Estimates, from a fitted model

Columns: ML-estimated shear sound velocity [km/s]; ML-estimated formation enthalpy [eV/atom]; ML-estimated total thermal conductivity [W/(cm K)]; ML-estimated shear modulus [gigapascals]
YO0.94S0.06: 3.79 -3.15 0.26 88
NaCO2Cl5: 1.46 -0.74 0.009 4.19
Sc0.8Ti0.2B1.97: 7.3 -1.03 0.60 198
B0.08Ne0.92: 1.50 -1.46 0.037 3.14
Ba2LiAs2O8: 2.53 -2.44 0.020 30.4
Ga3SiSbTe6: 1.81 -0.38 0.009 17.1
ScGeTe3: 1.77 -0.75 0.015 17.2
In1.02Al0.7As0.26S3: 2.26 -0.86 0.010 17.9
Y2P6Pt3: 2.56 -1.00 0.048 53
RbH5O3: 2.08 -1.25 0.013 10.9
SBr2O6: 1.58 -0.39 0.021 8.9
SrH2O2: 2.54 -2.01 0.08 19.6
Be0.36Hg0.64S: 1.96 -0.53 0.009 25.7
Fe2.98N0.2O3.8 (Fd-3m): 3.33 -1.55 0.047 53
AlSi4Ni: 4.13 -0.21 0.34 62
Eu2CdSb2: 1.89 -0.97 0.010 24.5